NiMo2N4H2 (I41/a) by ML-r2SCAN => specific isochoric heat capacity c_v at T = 298 K 0.440 kJ/(kg K)
triclinic VCa(SO4)2 (P-1, #2) by ML-r2SCAN+U => specific isochoric heat capacity c_v at T = 298 K 0.684 kJ/(kg K)
Zn2CePtO6 (Fm-3m) by ML-r2SCAN => specific isochoric heat capacity c_v at T = 298 K 0.354 kJ/(kg K)
La6Ga2N (C2/m) by ML-r2SCAN => specific isochoric heat capacity c_v at T = 298 K 0.220 kJ/(kg K)
monoclinic CuPtP2S6 (C2, #5) by ML-r2SCAN+rVV10 => specific isochoric heat capacity c_v at T = 298 K 0.417 kJ/(kg K)
trigonal Ni2In2Te5 (P-3m1, #164) by ML-r2SCAN+rVV10 => specific isochoric heat capacity c_v at T = 298 K 0.219 kJ/(kg K)
tetragonal europium oxyiodide (EuOI) (P4/nmm, #129) by ML-r2SCAN+rVV10 => specific isochoric heat capacity c_v at T = 298 K 0.226 kJ/(kg K)
orthorhombic Sr10Si10O (Immm, #71) by ML-r2SCAN => specific isochoric heat capacity c_v at T = 298 K 0.416 kJ/(kg K)
triclinic Ba3Ag6Sn2GeTe12 (P-1, #2) by ML-r2SCAN => specific isochoric heat capacity c_v at T = 298 K 0.202 kJ/(kg K)
rhombohedral NiZrO3 (R-3, #148) by ML-r2SCAN+U => specific isochoric heat capacity c_v at T = 298 K 0.492 kJ/(kg K)
monoclinic CuSi2Ni2Rh (Cm, #8) by ML-r2SCAN => specific isochoric heat capacity c_v at T = 298 K 0.394 kJ/(kg K)
trigonal Th2H6C5SN8 (P3m1, #156) by ML-r2SCAN => specific isochoric heat capacity c_v at T = 298 K 0.462 kJ/(kg K)
triclinic V2Ag4BP2NO16 (P-1, #2) by ML-r2SCAN => specific isochoric heat capacity c_v at T = 298 K 0.499 kJ/(kg K)
Hf4AlN3 (Pm-3m) by ML-r2SCAN => specific isochoric heat capacity c_v at T = 298 K 0.208 kJ/(kg K)
monoclinic Ca2BiTaO6 (P2_1/c, #14) by ML-r2SCAN => specific isochoric heat capacity c_v at T = 298 K 0.362 kJ/(kg K)
monoclinic Mn5Fe2O12 (C2/m, #12) by ML-r2SCAN+U => specific isochoric heat capacity c_v at T = 298 K 0.593 kJ/(kg K)
triclinic MgScMn4TlO13 (P1, #1) by ML-r2SCAN+U => specific isochoric heat capacity c_v at T = 298 K 0.510 kJ/(kg K)
rhombohedral lead diselenide (PbSe2) (R3, #146) by ML-r2SCAN => specific isochoric heat capacity c_v at T = 298 K 0.202 kJ/(kg K)
cubic Hf4TiN3 (Pm-3m, #221) by ML-r2SCAN => specific isochoric heat capacity c_v at T = 298 K 0.206 kJ/(kg K)
monoclinic CsRbVSe3 (C2/m, #12) by ML-r2SCAN+rVV10 => specific isochoric heat capacity c_v at T = 298 K 0.281 kJ/(kg K)
tetragonal BaGe3Se4I2 (I4/mmm, #139) by ML-r2SCAN => specific isochoric heat capacity c_v at T = 298 K 0.260 kJ/(kg K)
Ba3Zn6Sn3Hg9Mo2O39 (P212121) by ML-r2SCAN => specific isochoric heat capacity c_v at T = 298 K 0.325 kJ/(kg K)
monoclinic HgTeO4 (P2_1/c, #14) by ML-r2SCAN => specific isochoric heat capacity c_v at T = 298 K 0.291 kJ/(kg K)
monoclinic Fe(TeO4)F (C2/c, #15) by ML-r2SCAN+U => specific isochoric heat capacity c_v at T = 298 K 0.501 kJ/(kg K)